Surrogate-model predictions

Q: What does ML-estimated HSE give for a vacancy of Hf next to a vacancy of Hf in HfO2 (Pca21) (remark: shallow levels aren't counted)?
A: The (4-/8-) charge transition level above the VBM is 2.57 eV.